# Properties predicted by machine learning for materials that may not exist (not first-principles results)

| crystal | space group | case | functional | remark | result |
|---|---|---|---|---|---|
| trigonal TlCuIn2Se4 | P-31m | at 300 K | ML-DFT-r2SCAN | - | isotopically pure lattice thermal conductivity 0.8 W/(m K) |
| cubic Cs9LiTeP3Au3 | Im-3 | - | ML-DFT-r2SCAN | - | predicted band gap 1.0 eV |
| Mo (110)/Sb2S3 (100) Schottky contact | - | - | ML-r2SCAN+rVV10 with HSE06 band edges | this method failed a lab check | electron barrier 0.9 eV |
| AgMg (110)/Li2O (111) interface | - | - | ML-r2SCAN+rVV10 with HSE06 band edges | - | electron barrier 4.7 eV |
| Gd9Ta3C4Se8 | C2/m | - | ML-DFT-r2SCAN | - | shear modulus 59 GPa |
| orthorhombic CaPd4Pt3 | Pmma | - | ML-DFT-r2SCAN | - | shear modulus 55 GPa |
| monoclinic In2AgIrS5 | P2_1/m | - | ML-DFT-HSE06 | - | predicted band gap 1.7 eV |
| tetragonal AgAl5S8 | P-4 | (001) face, from the bulk band edges | ML-DFT-HSE06 | - | ionization energy 6.2 eV |
| rhombohedral La4NiMn3O12 | R-3 | hydrogen at an interstitial site (H_i) | ML-DFT-HSE06 | further charges may be stable | transition level above valence band (+1/0) 1.2 eV |
| cubic NbCr2 | Fd-3m | (211) face | ML-r2SCAN+rVV10 | - | work function 4.2 eV |
| monoclinic SrV2SiO8 | Cc | - | ML-DFT-HSE06 | - | electronic permittivity 3.4 |
| amorphous Hf74Al21Cu5 oxynitride with 20% N | - | - | ML-DFT-r2SCAN | a learned potential made the glass | static dielectric constant 19 |
| Zr6FeAl2/In2AsP (001) contact | - | - | ML-r2SCAN with HSE06 band edges | this method failed a lab check | electron barrier -0.1 eV |
| cubic Ag3TaSe4 | P-43m | - | ML-r2SCAN+rVV10 | - | electron effective mass 1.0 electron masses |
| amorphous 56.2La2O3·21.5SiO2·9.1B2O3·13.2TiO2 | - | - | ML-r2SCAN with HSE06's shift | a learned potential made the glass; this method failed a lab check | predicted Tauc gap 4.9 eV |
| LaPt2 (110) grown on MgAl2C2 (10-11) | - | - | ML-r2SCAN+rVV10 | this method failed a lab check | work of separation 1.9 J/m² |
| amorphous ZrO2 covered by Y3Ru | - | - | ML-DFT-r2SCAN | a learned potential made the glass; this method failed a lab check | effective work function 3.6 eV |
| monoclinic Ag2Ga2Te3Se | C2 | silicon on the gallium site (SiGa) | ML-DFT-HSE06 | further charges may be stable | transition level above valence band (+1/0) 1.3 eV |
| orthorhombic YCa2Pt2In3 | Amm2 | - | ML-DFT-r2SCAN | - | formation energy -0.9 eV per atom |
| rhombohedral La2Y2BiS3 | R-3c | - | ML-DFT-r2SCAN | - | formation energy -2.0 eV per atom |
| hexagonal TiCrP | P6_3/mmc | (11-20) face | ML-RPBE | - | adsorption energy of HCOO by RPBE -2.7 eV |
| orthorhombic Nb3B4 | Immm | vacancy-mediated boron self-diffusion, path: the easiest | ML-r2SCAN on a learned potential's paths | - | migration barrier 1.6 eV |
| Mn2In4Cu2Ge3Te10Se2 | Pmm2 | - | ML-DFT-r2SCAN | - | electron effective mass 0.26 electron masses |
| monoclinic La4H5KO6 | P2_1 | - | ML-r2SCAN and r2SCAN+rVV10 | - | static dielectric constant 15 |
| tetragonal CoSnSbO6 | P4_2nm | - | ML-DD-r2SCANH with spin-orbit coupling | - | predicted band gap 3.3 eV |
| triclinic Sc6Ag2SnSb3Te6S4 | P-1 | - | ML-DFT-HSE06 | - | predicted band gap 0.1 eV |
| KCu2Br3 | Cmcm | - | ML-r2SCAN and r2SCAN+rVV10 | - | electronic permittivity 3.7 |
| Hf (0001)/cubic ZnS (100) Schottky contact | - | - | ML-r2SCAN+rVV10 with HSE06 band edges | this method failed a lab check | electron barrier 1.5 eV |
| tetragonal Zn2OS | I-42d | - | ML-DFT-r2SCAN | - | electronic permittivity 5.2 |
| La3O3(OH)Se | R-3m | - | ML-optB86b-vdW | - | predicted band gap 2.4 eV |
| rhombohedral HgCd2O3 | R-3m | yttrium on the mercury site (YHg) | ML-r2SCAN with HSE06 band edges | further charges may be stable | transition level above valence band (+1/0) 1.2 eV |
| amorphous 84HfO2·16BaO | - | - | ML-DFT-r2SCAN | a learned potential made the glass | static dielectric constant 17 |